Surrogate-model predictions

Calculations on yttrium monosilicide (111) covered by iron (110) with ML-r2SCAN+rVV10 (remark: this method has passed no lab check, and failed one on pairs that react) yield an ideal work of separation of 3.1 J/m2. Calculations on thallium fluoride (100) (Pbcm)/HgCdO$_{2}$ (11$\bar{1}$) (C2/m) with ML-r2SCAN+rVV10 yield an ideal work of separation of 0.4 J/m2. With ML-r2SCAN+rVV10, we obtain for SrMg (100) (Pm$\bar{3}$m)/yttrium monosilicide (010) (Cmcm) an ideal work of separation of 1.5 J/m2. With ML-r2SCAN+rVV10, we obtain for PrMg (110) (Pm$\bar{3}$m)/lanthanum scandate (001) (Pnma) (remark: this method failed a lab check: work of separation) an ideal work of separation of 1.8 J/m2. Calculations on cobalt (0001) (P6$_{3}$/mmc)/barium hexafluorogermanate (11$\bar{2}$0) (R$\bar{3}$m) with ML-r2SCAN+rVV10 (remark: this method failed a lab check: work of separation) yield an ideal work of separation of 0.4 J/m2. With ML-r2SCAN+rVV10, we obtain for Sc$_{5}$Si$_{3}$ (10$\bar{1}$0) (P6$_{3}$/mcm)/indium antimonide (110) (F$\bar{4}$3m) (remark: this method failed a lab check: work of separation) an ideal work of separation of 1.7 J/m2. With ML-r2SCAN+rVV10, we obtain for YZn (100) (Pm$\bar{3}$m)/Nb$_{6}$C$_{5}$ (11$\bar{1}$) (C2/m) an ideal work of separation of 3.4 J/m2. With ML-r2SCAN+rVV10, we obtain for lead telluride (111) (Fm$\bar{3}$m)/sodium bifluoride (11$\bar{2}$0) (R$\bar{3}$m) an ideal work of separation of 0.2 J/m2. Calculations on niobium disilicide (0001) covered by cadmium (0001) with ML-r2SCAN+rVV10 (remark: this method has passed no lab check, and failed one on pairs that react) yield an ideal work of separation of 1.9 J/m2. With ML-r2SCAN+rVV10, we obtain for tantalum diarsenide (10$\bar{1}$) (C2/m)/yttrium phosphate (100) (I4$_{1}$/amd) (remark: this method failed a lab check: work of separation) an ideal work of separation of 0.4 J/m2. With ML-r2SCAN+rVV10, we obtain for radium (110) (Im$\bar{3}$m)/calcium pyroniobate (110) (Fd$\bar{3}$m) (remark: this method failed a lab check: work of separation) an ideal work of separation of 1.1 J/m2. Calculations on barium fluoride (111) (Fm$\bar{3}$m)/RbLuS$_{2}$ (10$\bar{1}$1) (R$\bar{3}$m) with ML-r2SCAN+rVV10 yield an ideal work of separation of 0.4 J/m2. Calculations on iron platinum (001) (P4/mmm)/TbNiSb (100) (F$\bar{4}$3m) with ML-r2SCAN+rVV10 (remark: this method failed a lab check: work of separation) yield an ideal work of separation of 3.3 J/m2. With ML-r2SCAN+rVV10, we obtain for platinum silicide (101) (Pnma)/Co$_{2}$FeAl (111) (Fm$\bar{3}$m) an ideal work of separation of 4.5 J/m2. With ML-r2SCAN+rVV10, we obtain for LaMg (111) (Pm$\bar{3}$m)/barium orthovanadate (0001) (R$\bar{3}$m) (remark: this method failed a lab check: work of separation) an ideal work of separation of 1.3 J/m2. Calculations on I4/mcm Ni2B(101) on P4/mmm CuAu(110) with ML-r2SCAN+rVV10 yield an ideal work of separation of 3.2 J/m2. Calculations on Pm-3m TiTc(110) on Aea2 Si2CN4(100) with ML-r2SCAN+rVV10 (remark: this method failed a lab check: work of separation) yield an ideal work of separation of 2.5 J/m2. Calculations on MgCu$_{2}$ (100) (Fd$\bar{3}$m)/rubidium bromide (100) (Fm$\bar{3}$m) with ML-r2SCAN+rVV10 (remark: this method failed a lab check: work of separation) yield an ideal work of separation of 0.6 J/m2. Calculations on molybdenum diboride (10$\bar{1}$1) (R$\bar{3}$m)/AgLaOS (001) (P4/nmm) with ML-r2SCAN+rVV10 (remark: this method failed a lab check: work of separation) yield an ideal work of separation of 2.2 J/m2. With ML-r2SCAN+rVV10, we obtain for dinickel boride (101) (I4/mcm)/niobium phosphide (001) (I4$_{1}$md) an ideal work of separation of 4.9 J/m2. Calculations on AuZn (110) (Pm$\bar{3}$m)/Sm$_{2}$O$_{2}$Te (103) (I4/mmm) with ML-r2SCAN+rVV10 (remark: this method failed a lab check: work of separation) yield an ideal work of separation of 1 J/m2. With ML-r2SCAN+rVV10, we obtain for Pm-3m MgPd(111) on Fm-3m ZrB12(100) an ideal work of separation of 2.8 J/m2. Calculations on CoPt (001) (P4/mmm)/aluminum antimonide (110) (F$\bar{4}$3m) with ML-r2SCAN+rVV10 (remark: this method failed a lab check: work of separation) yield an ideal work of separation of 2.6 J/m2. With ML-r2SCAN+rVV10, we obtain for tungsten (110) (Im$\bar{3}$m)/HgCdTe$_{2}$ (112) (P$\bar{4}$m2) [zincblende (110)] (remark: this method failed a lab check: work of separation) an ideal work of separation of 2.1 J/m2. Calculations on sodium iodide (100) (Fm$\bar{3}$m)/cesium hexafluorogermanate (111) (Fm$\bar{3}$m) with ML-r2SCAN+rVV10 yield an ideal work of separation of 0.2 J/m2. Calculations on ScAlN$_{2}$ (110) (Pmc2$_{1}$) [wurtzite (10-10)]/RbSmSe$_{2}$ (10$\bar{1}$1) (R$\bar{3}$m) with ML-r2SCAN+rVV10 yield an ideal work of separation of 0.8 J/m2. With ML-r2SCAN+rVV10, we obtain for Fm-3m AgBr(100) on P-4m2 AlInAs2(001) [zincblende (100)] an ideal work of separation of 1 J/m2. With ML-r2SCAN+rVV10, we obtain for niobium monoboride (010) (Cmcm)/sodium yttrium sulfide (0001) (R$\bar{3}$m) (remark: this method failed a lab check: work of separation) an ideal work of separation of 0.8 J/m2. With ML-r2SCAN+rVV10, we obtain for Im-3m K(110) on Pnma HfSi(110) an ideal work of separation of 0.9 J/m2. With ML-r2SCAN+rVV10, we obtain for P-3m1 Nd2O2Se(01-11) on Fm-3m AgCl(100) an ideal work of separation of 0.9 J/m2. Calculations on Fm-3m InTe(111) on Pm-3m TaIr3(100) with ML-r2SCAN+rVV10 yield an ideal work of separation of 2.5 J/m2. With ML-r2SCAN+rVV10, we obtain for TaIr$_{3}$ (100) (Pm$\bar{3}$m)/ditantalum boride (001) (I4/mcm) an ideal work of separation of 6.7 J/m2.